Properties predicted by machine learning for materials that may not exist:

Mn2TiS6 (P213)
functional: ML-r²SCAN and r²SCAN+rVV10
static permittivity: 31.9

Na₃Ca₂UO₆ (R3c)
functional: ML-r²SCAN+U and HSE06
static permittivity: 12.0

Ba2ZnIrO6 (R-3m)
functional: ML-DFT (r2SCAN)
static permittivity: 23.8

MgHf4O9 (C2/m)
functional: ML-DFT (r2SCAN)
static permittivity: 18.3

LiZn₂TlS₄ (C2/m)
functional: ML-DFT (r2SCAN)
static permittivity: 10.7

La3NdCu4Te2S2O4 (P-1)
functional: ML-DFT (r2SCAN)
static permittivity: 20.0

SrSc₄Cu₃O₁₀ (Cmce)
functional: ML-HSEsol
static permittivity: 21.0

Ca3MoO5 (P63/mmc)
functional: ML-r²SCAN+U, with HSE06's ε∞
static permittivity: 17.6

La3LuHf3O12 (I4)
functional: ML-r²SCAN, with HSE06's ε∞
static permittivity: 28.8

Cs₂ThF₆ (P6̄2m)
functional: ML-DFT (r2SCAN)
static permittivity: 8.3

Cu₄WSeO₈ (I4̄)
functional: ML-r²SCAN+U and HSE06
static permittivity: 11.0

PdMn₂F₈ (I4̄)
functional: ML-DFT (r2SCAN)
static permittivity: 8.7

BaAgSeF (P4/nmm)
functional: ML-r²SCAN and r²SCAN+rVV10
static permittivity: 14.0

CuInSiS4 (I-4)
functional: ML-r²SCAN and r²SCAN+rVV10
static permittivity: 8.7

LiP₃Se₆ (C2)
functional: ML-r²SCAN and r²SCAN+rVV10
static permittivity: 12.4

Ag2ZrS3 (Cc)
functional: ML-DFT (r2SCAN)
static permittivity: 19.7

K₂LaNpO₆ (Fm3̄m)
functional: ML-DFT (r2SCAN)
static permittivity: 17.9

Mg₂Sc₂Te₅ (P1̄)
functional: ML-r²SCAN and HSE06
static permittivity: 20.4

TiPt3O8 (Immm)
functional: ML-DFT (r2SCAN)
static permittivity: 19.7

SnTi2O6 (P-62m)
functional: ML-hybrid DFT (HSE06)
static permittivity: 58.4

CaMgTe₂ (Cm)
functional: ML-r²SCAN and r²SCAN+rVV10
static permittivity: 9.9

ScCa₃Sb₃ (R3̄)
functional: ML-r²SCAN and r²SCAN+rVV10
static permittivity: 18.0

Gd₂Zr₂O₇ (P2₁/c)
functional: ML-r²SCANh
static permittivity: 17.6

NH₄NaSbO₃F·H₂O (Pc)
functional: ML-r²SCAN and r²SCAN+rVV10
static permittivity: 5.98

VGeIO4F2 (Pnma)
functional: ML-r²SCAN+U and HSE06
static permittivity: 10.1

Tl2C2O4 (P21/c)
functional: ML-DFT (r2SCAN)
static permittivity: 13.4

BaLaAgTe₂Se (Cmcm)
functional: ML-r²SCAN+rVV10
static permittivity: 14.8

TlBF₆ (R3̄)
functional: ML-DFT (r2SCAN)
static permittivity: 6.7

Cd₂ZnTe₂S (Cmc2₁)
functional: ML-r²SCAN and r²SCAN+rVV10
static permittivity: 10.2

ordered Ba₀.₈₇₅Ca₀.₁₂₅Bi₂O₆ (P3̄1m)
functional: ML-r²SCAN+U and HSE06
static permittivity: 11.1

Ca₂Hf₃S₈ (Pbam)
functional: ML-r²SCAN and r²SCAN+rVV10
static permittivity: 18.6

Na₂Dy₄Au₂SeO₉ (P3̄m1)
functional: ML-r²SCANh
static permittivity: 11.9